Surrogate-model predictions

3C-SiC, Al_C-Be_Si complex by estimated HSE06 -> charge-conserving binding energy for Al_C(+1) + Be_Si(0) → Al_C–Be_Si(+1) 3.12 eV
monoclinic HfO2, one Cu atom in place of a host Hf atom and the O interstitial on neighbouring sites by surrogate HSE06 -> complex binding energy for total charge 0 1.54 eV